# Predictions of a model fitted to DFT for real and hypothetical materials

Zr6Ir7Be in R-3, #148, (40-41) surface plane by ML-DFT-r2SCAN => specific surface energy 1.97 J m-2
Bi2HfO4S in P4/mmm, #123, (110) surface plane by ML-r2SCAN+rVV10 => specific surface energy 0.98 J m-2
ZrScNb4 in Amm2, #38, (031) surface plane by ML-r2SCAN+rVV10 => specific surface energy 2.15 J m-2
Al3Ni in P6_3/mcm, #193, (10-10) surface plane by ML-DFT-r2SCAN => specific surface energy 1.22 J m-2
HfVNb3 in Cmcm, (001) surface by ML-DFT-r2SCAN => specific surface energy 2.14 J m-2
ScAlCO in R-3m, #166, (11-20) surface plane by ML-DFT-r2SCAN => specific surface energy 1.95 J m-2
TaW3Mo8 in Immm, (110) surface by ML-DFT-r2SCAN => specific surface energy 3.37 J m-2
Cs2AgAu in Fm-3m, #225, (110) surface plane by ML-r2SCAN+rVV10 => specific surface energy 0.25 J m-2